Estimated by a model fitted to DFT

| compound | method | remark | result |
|---|---|---|---|
| tetragonal IrO2(100)/cubic BaS(100) stack | ML-r2SCAN+rVV10 | this method failed a lab check: work of separation | ideal work of separation (W_sep) 1.35 J m-2 |
| hexagonal Nb2AlC(0001)/cubic Li3Sb(111) stack | ML-r2SCAN+rVV10 | this method failed a lab check: work of separation | ideal work of separation (W_sep) 1.67 J m-2 |
| W(110) on B-ended AlB2(0001) (aluminium diboride structure) | ML-r2SCAN+rVV10 | this method has passed no lab check, and failed one on pairs that react | separation work 5.14 J m-2 |
| cubic ZnS(110)/orthorhombic Na2PtO2(010) stack | ML-r2SCAN+rVV10 | - | ideal work of separation (W_sep) 0.64 J m-2 |
| cubic Nb3Au(111)/tetragonal Ni3P(110) stack | ML-r2SCAN+rVV10 | - | ideal work of separation (W_sep) 3.71 J m-2 |
| orthorhombic CoB(210)/tetragonal Sr2TiO4(001) stack | ML-r2SCAN+rVV10 | this method failed a lab check: work of separation | ideal work of separation (W_sep) 1.46 J m-2 |
| hexagonal TiB2(10-12)/hexagonal Hf(10-10) stack | ML-r2SCAN+rVV10 | - | ideal work of separation (W_sep) 4.97 J m-2 |
| R-3m MoB2(01-12) on P4/mmm NbIr(110) | ML-r2SCAN+rVV10 | - | ideal work of separation (W_sep) 4.72 J m-2 |
| cubic Ni3Si(100)/cubic ErMg(100) stack | ML-r2SCAN+rVV10 | - | ideal work of separation (W_sep) 3.9 J m-2 |
| cubic Ca3BiN(110)/cubic LuNiSb(110) stack | ML-r2SCAN+rVV10 | - | ideal work of separation (W_sep) 1.09 J m-2 |
| Li(110) on Sr-terminated SrSnO3(010) | ML-r2SCAN+rVV10 | this method failed a lab check: a work of adhesion's change between two substrates | separation work 1.09 J m-2 |
| cubic HfRu(111)/hexagonal Ti2GaC(0001) stack | ML-r2SCAN+rVV10 | - | ideal work of separation (W_sep) 4.62 J m-2 |